These calculated values have been blurred a little, so none is exact

## monoclinic HfO2, first-neighbour pair formed by Al on the Hf sublattice and a vacant O site
approximate HSE06 results
fixed-charge binding energy (q = 0): 0.8 eV